Estimated by a model fitted to DFT

We ran ML-r²SCAN+rVV10 on bcc W (110) on top of monoclinic NbSe₃ (001) and found that its work of interfacial separation is 2.61 J/m².
When I41md TaAs(103) on P4/nmm InBi(001) is calculated with ML-r²SCAN+rVV10, the work of interfacial separation is 0.66 J/m².